Machine-learning estimates, not calculations

## polar orthorhombic HfO2 (Pca21, #29), Sn on the Hf site paired with F on the O site
ML-predicted HSE06 results
remark: shallow levels aren't counted
(+/−) level relative to the valence band maximum: 4.32 eV

## ordered Hf0.5Zr0.5O2 (Pc, #7), Sr on the Hf site paired with As on the Zr site, long-range-ordered alloy
ML-HSE06 results
remark: shallow levels aren't counted
(+/−) level relative to the valence band maximum: 1.2 eV

## 4H-SiC (P63mc, #186), Sc on the Si site paired with La on the Si site
surrogate HSE06 results
remark: shallow levels aren't counted
(+/0) level relative to the valence band maximum: 0.28 eV

## diamond cubic Si (Fd-3m), Sc on Si's site next to interstitial Si
ML-HSE06 results
remark: shallow levels aren't counted
(+/−) level relative to the valence band maximum: 1.12 eV

## beta-Ga2O3 (C2/m), Mo on Ga's site next to Re on Ga's site
ML-predicted HSE06 results
remark: shallow levels aren't counted
(+/0) level relative to the valence band maximum: 3.57 eV

## corundum (Al2O3), Cu at an interstitial site paired with Ti on the Al site
ML-HSE06 results
remark: shallow levels aren't counted
(4+/3+) level relative to the valence band maximum: 0.36 eV

## 2H-AlN, Zr on the Al site paired with N on the Al site
ML-estimated HSE06 results
remark: shallow levels aren't counted
(2+/+) level relative to the valence band maximum: 1.48 eV